TbRhCl₆ (space group R3̄); ML-DFT (r2SCAN); total (electronic + ionic) dielectric constant 6.34